Estimated by a model fitted to DFT

crystal; symmetry; system; theory; remark; result
polar orthorhombic HfO2; -; complex of selenium on the oxygen site and yttrium at a hafnium site; estimated HSE06; shallow levels aren't counted; -2/-3 transition level relative to the CBM (downward) 0.19 eV
α-Al2O3; R-3c; Cu_Al-F_O complex; ML-HSE06; shallow levels aren't counted; ε(+1/0) − E_V 1.02 eV
YOF; -; Ta atom at an interstitial site, q = +2, rhombohedral; surrogate r2SCAN; -; migration barrier 2.04 eV
zinc-blende ZnSe; -; interstitial Cr atom as a nearest neighbour of the Ti_Zn substitutional defect; estimated HSE06; shallow levels aren't counted; +1/0 ionization level above the VBM 1.67 eV
beta-Ga2O3; C2/m; Mg occupying one Ga site with substitutional Lu on the Ga site as its nearest neighbour; ML-HSE06; -; fixed-charge binding energy for Lu_Ga(0) + Mg_Ga(0) → Lu_Ga–Mg_Ga(0) 0.1 eV
zircon (ZrSiO4); -; 1NN complex of a single Li interstitial with Ga substituting for Zr; surrogate HSE06; -; binding energy of the neutral pair 6.34 eV
ZrO2; -; N on interstitial sites, q = -1, monoclinic; ML-HSE06; -; migration enthalpy 2.09 eV
silicon; -; nearest-neighbour configuration of one Si atom in an interstitial position and interstitial Cu; surrogate HSE06; -; binding energy of the pair in charge state +2 0.35 eV
diamond; -; Zr on interstitial sites in the +4 charge state; ML-estimated HSE06; -; migration enthalpy 2.83 eV
low quartz (SiO2); -; Na interstitial beside interstitial H; ML-HSE06; -; binding energy of the neutral pair 4.47 eV
MgO; -; Cl_i in charge state +1, rock-salt; ML-r2SCAN; -; long-range migration barrier 1.43 eV
β-Si3N4; -; nearest-neighbour configuration of Sr at a site normally held by Si and substitutional Zr on the Si site; surrogate HSE06; shallow levels aren't counted; (+1/0) level measured from the valence band maximum 0.49 eV
rutile SnO2; -; Si_Sn substitution beside In on the Sn site; estimated HSE06; shallow levels aren't counted; transition level above valence band (+1/0) 0.4 eV
SiC; P63mc; Zn(Si) diffusing via V(Si) carrying total charge -3, 4H; estimated r2SCAN; -; rate-limiting migration barrier 3.25 eV
wurtzite GaN; -; complex of C on the N site and Hf on the Ga site; surrogate HSE06; shallow levels aren't counted; (+1/0) level measured from the valence band maximum 0.32 eV
bixbyite Y2O3; -; substitutional Mo on the Y site and one N atom in an interstitial position side by side; ML-HSE06; -; binding energy (attraction positive) for Mo_Y(+2) + N_i(+1) → Mo_Y–N_i(+3) 0.37 eV
bixbyite In2O3; Ia-3; substitutional W on the In site directly beside Ta at a site normally held by In; ML-HSE06; shallow levels aren't counted; +4/+3 ionization level above the VBM 2.31 eV
rutile GeO2; -; nearest-neighbour pair of Fe at an interstitial site and an extra Cu atom between lattice sites; ML-estimated HSE06; -; charge-conserving binding energy for Cu_i(+1) + Fe_i(0) → Cu_i–Fe_i(+1) 0.7 eV
garnet Y3Al5O12; -; interstitial B in charge state -1; ML-estimated r2SCAN; -; rate-limiting migration barrier 1.33 eV
cubic AlAs; -; Be_Al-Fe_Al pair; estimated HSE06; shallow levels aren't counted; transition level below conduction band (0/-1) 1.74 eV
hafnon, HfSiO4; -; nearest-neighbor pair of an extra, interstitial potassium atom and indium at a hafnium site; surrogate HSE06; -; binding energy with the Fermi level at mid-gap 0.68 eV
crystalline InGaZnO4, with Ga and Zn ordered in rows; -; N on O's site next to Nb on In's site; ML-estimated HSE06; shallow levels aren't counted; position of the +7/+6 level above the VBM 0.04 eV
InP; F-43m; interstitially diffusing Ni, q = +2, zinc-blende; surrogate r2SCAN; -; rate-limiting migration barrier 0.95 eV
SiGe, ordered as zinc blende (the real alloy is random); -; substitutional Fe on the Ge sublattice beside As at a Si site; estimated HSE06; -; binding energy with pair and constituents neutral 0.44 eV
wurtzite AlN; -; complex of Ti occupying one Al site and an extra Cr atom between lattice sites at nearest-neighbour separation; ML-predicted HSE06; -; energy lowering upon pairing, Ti_Al(-1) + Cr_i(0) → Ti_Al–Cr_i(-1) 1.2 eV
zinc-blende GaAs; F-43m; O_i defect and a single W atom replacing Ga on neighbouring sites; ML-predicted HSE06; shallow levels aren't counted; +3/+2 thermodynamic level (from VBM) 0.17 eV
SrTiO3; I4/mcm; Cl migration by the vacancy mechanism, tetragonal, on O's site, paired with a vacancy of O, charge +1; surrogate r2SCAN; -; migration barrier 2.08 eV
zincite (ZnO); -; Cu atom at an interstitial site beside substitutional F on the O sublattice; surrogate HSE06; shallow levels aren't counted; charge transition level (+2/0) below the conduction band minimum 0.07 eV
ZnS; -; interstitial Ru atom carrying total charge 0, zinc-blende; ML-HSE06; -; migration barrier 1.04 eV
fluorite CaF2; -; single Cl atom replacing F directly beside the C-on-F substitution; ML-HSE06; -; complex binding energy, C_F(+3) + Cl_F(0) → C_F–Cl_F(+3) 1.66 eV
h-BN; -; Nb_B substitution paired with Si in place of one B atom; surrogate HSE06; shallow levels aren't counted; E(+2/+1) − E_VBM 1.71 eV
bixbyite Sc2O3; -; Ni substituting for Sc immediately neighbouring Ag on the Sc sublattice; ML-HSE06; -; association energy for Ag_Sc(0) + Ni_Sc(0) → Ag_Sc–Ni_Sc(0) 0.77 eV